Estimated by a model fitted to DFT

{"formula": "Cu(001) on a SrMoO3(110) substrate", "xc": "surrogate r2SCAN+rVV10", "remark": "this method has passed no lab check, and failed one on pairs that react", "work of separation [J/m²]": 1.5}
{"formula": "hexagonal ScB2(10-11) on tetragonal InGaSb2(112) [zincblende (110)]", "xc": "surrogate r2SCAN+rVV10", "remark": "this method failed a lab check: work of separation", "work of separation [J/m²]": 1.6}
{"formula": "monoclinic NbSb2(20-1) on tetragonal NbPd3(112)", "xc": "surrogate r2SCAN+rVV10", "work of separation [J/m²]": 2.6}
{"formula": "trigonal AgScSe2(10-12) on cubic NaCl(100)", "xc": "surrogate r2SCAN+rVV10", "work of separation [J/m²]": 0.4}
{"formula": "rhombohedral Bi2Te2S(0001) on cubic CuCl(111)A", "xc": "surrogate r2SCAN+rVV10", "work of separation [J/m²]": 0.3}
{"formula": "Pm-3m Pd3Sn(111) on P63/mmc Mg(0001)", "xc": "surrogate r2SCAN+rVV10", "work of separation [J/m²]": 2.3}
{"formula": "tetragonal Ni2B(101) on wurtzite-stannite Cu2CdSiS4(110)", "xc": "surrogate r2SCAN+rVV10", "remark": "this method failed a lab check: work of separation", "work of separation [J/m²]": 1.6}
{"formula": "trigonal Co2AlSi2(0001) on rhombohedral RbHoO2(10-14)", "xc": "surrogate r2SCAN+rVV10", "remark": "this method failed a lab check: work of separation", "work of separation [J/m²]": 1.1}
{"formula": "tetragonal MoB(001) on tetragonal Cu2CdSnS4(001)", "xc": "surrogate r2SCAN+rVV10", "remark": "this method failed a lab check: work of separation", "work of separation [J/m²]": 1}
{"formula": "Au(001) on an Y2SiO5(001) substrate", "xc": "surrogate r2SCAN+rVV10", "remark": "this method failed a lab check: a work of adhesion's change between two substrates", "work of separation [J/m²]": 0.9}
{"formula": "rhombohedral Al4C3(0001) on NaCl-type LiI(111)", "xc": "surrogate r2SCAN+rVV10", "work of separation [J/m²]": 0.4}
{"formula": "CuPd(110) on a LaGaO3(100) substrate", "xc": "surrogate r2SCAN+rVV10", "remark": "this method failed a lab check: a work of adhesion's change between two substrates", "work of separation [J/m²]": 1.5}
{"formula": "cubic Pd13Te3(111) on cubic ScB12(111)", "xc": "surrogate r2SCAN+rVV10", "work of separation [J/m²]": 3.5}
{"formula": "orthorhombic CuSe2(010) on t-ZrO2(100)", "xc": "surrogate r2SCAN+rVV10", "remark": "this method failed a lab check: work of separation", "work of separation [J/m²]": 0.6}
{"formula": "CsCl-type VTc(100) on tetragonal YB4(100)", "xc": "surrogate r2SCAN+rVV10", "work of separation [J/m²]": 3.2}
{"formula": "face-centered cubic Th(100) on cubic LaS(100)", "xc": "surrogate r2SCAN+rVV10", "work of separation [J/m²]": 1.2}